Estimates only: a machine-learned model predicted what each named method would give, and no value below is a calculation or measurement. Some random noise has been added.

If you need the neutral-pair binding energy for silicon with Ba occupying one Si site sitting right next to Sc on the Si sublattice, ML-estimated HSE06 gives 2.6 eV.
Within the ML-estimated r2SCAN+rVV10 approximation, the relaxed film-substrate work of separation for β-silicon nitride-type Si3N4(0001) coated with Pd(001), with C at 0.90 monolayer coverage at the boundary (remark: this method failed its lab check) takes the value 2.07 J/m².
ML-estimated r2SCAN puts the relaxed separation work for the Ga(010)/WSi2(101) (molybdenum disilicide structure) interface after the addition of N at a coverage of 1 ML (remark: not checked against measurements) at about 1.56 J/m2.
For substitutional Sr on the Ge site paired with the Fe_i defect at nearest-neighbour distance in SiGe, ordered as zinc blende (the real alloy is random), the pair binding strength (energy by which the neutral pair lies below its separate neutral constituents) expected from ML-estimated HSE06 is 2.5 eV.
Entry for substitutional Te on the Si site at the Hf2Ga3 (relaxed from COD 1522706)/Si(110) interface (remark: an idealized interface): ML-estimated r2SCAN bulk-to-interface segregation energy = -3.2 eV.
In this work, the defect binding energy (pair and separate parts all uncharged, positive means bound) for the C-on-O substitution in the first coordination shell of Y on the Cu sublattice in Cu2O at the ML-estimated HSE06 level is 0.9 eV.
Within the ML-estimated HSE06 approximation, the neutral-pair binding energy for a single O atom replacing Se and an extra H atom on the monolayer side by side in monolayer MoSe2 takes the value 0.6 eV.
Using ML-estimated r2SCAN, we find that the energy of segregation (dopant at the optimal interface site minus dopant in the semiconductor) for Pd at an interstitial site at the interface that Si(001) forms with amorphous Y0.6B0.4O1.5 (remark: an idealized interface; a learned potential made the glass) is about -0.4 eV.
Going by ML-estimated HSE06, the binding energy for zinc-blende ZnSe containing one B atom in an interstitial position and the Y-on-Zn substitution as nearest neighbours (remark: all defects neutral) should be 1.4 eV.
ML-estimated HSE06 binding energy (neutral pair relative to its separate neutral parts, positive if bound) for the 1NN complex of substitutional N on the Ge site with a single Bi atom replacing Ge in germanium: about 1.29 eV.
If you need the defect binding energy (pair and separate parts all uncharged, positive means bound) for a defect pair in SiGe (F-43m) with the Cr_i defect next to C occupying one Ge site, ML-estimated HSE06 gives 0.4 eV.
The value we adopt for the ML-estimated HSE06 binding energy of the added interstitial of the defect in Ge made by adding the C interstitial to the dopant-decorated vacancy As2V (remark: all defects neutral) is about 2.23 eV.
Turning to a substitutional S atom at the interface between Ca5Ge3 and SiGe(110) (remark: an idealized interface), the ML-estimated r2SCAN segregation energy amounts to about -2.4 eV.
Q: What is the ML-estimated r2SCAN interfacial dopant segregation energy for the CaGe (CrB type)/Si(110) interface with the W interstitial (remark: an idealized interface)? A: about -1.3 eV.
We report the ML-estimated HSE06 neutral complex binding energy for the Au-on-Ge substitution with a substitutional Ni atom as its nearest neighbour in Ge (Fd-3m) as 0.1 eV.
When the nearest-neighbour pair of substitutional Si on the O site and H at an interstitial site in anatase TiO2 is treated with ML-estimated HSE06, the binding energy (energy released when two neutral defects form a neutral pair) is about 0.40 eV.
Applied to the Pt(001)-on-monoclinic tungsten trioxide-type WO3(001) interface carrying 7.4 atoms of Si per square nanometre (remark: this method failed a lab check: a work of adhesion's change between two substrates), ML-estimated r2SCAN+rVV10 gives the interfacial work of separation as about 1.3 J/m².
For the separation energy per unit area (after relaxation, impurity kept on the side that minimizes the energy) for the Rh(111)/SiO2(101) (α-cristobalite structure) junction incorporating 2.4e14 F atoms per square centimetre (remark: this method failed a lab check: a work of adhesion's change between two substrates), the ML-estimated r2SCAN+rVV10 value is 0.5 J/m².
